formula, theory, remark, result
Al0.75Ga0.25As0.375Sb0.625–AlAs heterointerface (substrate: In0.375Al0.625As(001)), ML-HSE06 + SOC, this method failed a lab check, hole barrier from the first layer into the second 0.78 eV
Ru3Ir/a-ZrO2, ML-r2SCAN, a learned potential made the glass; this method failed a lab check, effective work function 4.55 eV